Neural-network predictions for possibly hypothetical materials (not simulated directly).

Zr2ScZn (P4/mmm, tetragonal)
functional: ML-r2SCAN meta-GGA
plasma frequency: 3.06 eV

SrPd2Ag4 (I4/mmm)
functional: ML-r2SCAN meta-GGA
plasma frequency: 4.73 eV

ScMgAu2Sb4 (P42/mcm, tetragonal)
functional: ML-r2SCAN meta-GGA
plasma frequency: 4.86 eV

Ba2LaPt4Sn3 (P-4m2, tetragonal)
functional: ML-r2SCAN meta-GGA
plasma frequency: 3.16 eV

CoNi2Zn (Pmmm, orthorhombic)
functional: ML-r2SCAN meta-GGA
plasma frequency: 5.88 eV

Hf2S3 (Cmmm)
functional: ML-r2SCAN meta-GGA
plasma frequency: 4.61 eV

Ba5Au2Al (I4/mcm)
functional: ML-r2SCAN meta-GGA
plasma frequency: 1.77 eV

CuGe2 (C2/m)
functional: ML-r2SCAN, from the Fermi surface
mean plasma frequency: 6.44 eV

YNiPd2Ga4 (R-3m, rhombohedral)
functional: ML-r2SCAN meta-GGA
plasma frequency: 5.25 eV

Zr3Ge2Pd2Au9 (Cmm2, orthorhombic)
functional: ML-r2SCAN meta-GGA
plasma frequency: 3.15 eV

CaPt2In (P63/mmc, hexagonal)
functional: ML-r2SCAN meta-GGA
plasma frequency: 5.09 eV

Ni4PtSe8 (C2/m, monoclinic)
functional: ML-r2SCAN meta-GGA
plasma frequency: 2.77 eV

Ba3HfIr2O9 (P63/mmc, hexagonal)
functional: ML-r2SCAN meta-GGA
plasma frequency: 0.78 eV

Ca2Rh5MgP2 (P4/mbm, tetragonal)
functional: ML-r2SCAN meta-GGA
plasma frequency: 3.32 eV

Ba2CaCdAsP2 (R-3m, rhombohedral)
functional: ML-r2SCAN+rVV10
plasma frequency: 2.13 eV

Zr2MnGe2 (P4/mbm, tetragonal)
functional: ML-r2SCAN meta-GGA
plasma frequency: 2.58 eV

Y4AgZn (P4/mmm)
functional: ML-r2SCAN meta-GGA
plasma frequency: 2.79 eV

SrLaIn4 (F-43m, cubic)
functional: ML-r2SCAN meta-GGA
plasma frequency: 3.97 eV

La4GeBiS2 (P2/m)
functional: ML-r2SCAN+rVV10
plasma frequency: 2.98 eV

Mg6Pt5Bi (Immm, orthorhombic)
functional: ML-r2SCAN meta-GGA
plasma frequency: 5.27 eV

La2CuAg (R3m, rhombohedral)
functional: ML-r2SCAN+rVV10
plasma frequency: 2.96 eV

CaPd5Y2 (I4/mmm, tetragonal)
functional: ML-r2SCAN meta-GGA
plasma frequency: 3.99 eV

La2PtSi (Amm2)
functional: ML-r2SCAN meta-GGA
plasma frequency: 2.53 eV

Hf3Sn2N2 (P-3m1)
functional: ML-r2SCAN meta-GGA
plasma frequency: 5.01 eV

LaIrPt2 (Fmmm, orthorhombic)
functional: ML-r2SCAN meta-GGA
plasma frequency: 3.19 eV

Rh2ZrAl (Fm-3m, cubic)
functional: ML-r2SCAN meta-GGA
plasma frequency: 4.50 eV

EuTa8CoSi3C6 (P1, triclinic)
functional: ML-r2SCAN meta-GGA
plasma frequency: 1.97 eV

Rh6Sn3B2Bi2 (P-62m, hexagonal)
functional: ML-r2SCAN meta-GGA
plasma frequency: 3.33 eV

Ti3Al4Ga3As4Se9 (P63/mmc, hexagonal)
functional: ML-r2SCAN+rVV10
plasma frequency: 1.00 eV

Na13Al5 (Pm, monoclinic)
functional: ML-r2SCAN meta-GGA
plasma frequency: 2.64 eV

YZn2Al5 (Immm, orthorhombic)
functional: ML-r2SCAN, from the Fermi surface
mean plasma frequency: 5.55 eV

BaNi2Ge2 (P4/nmm)
functional: ML-r2SCAN meta-GGA
plasma frequency: 4.14 eV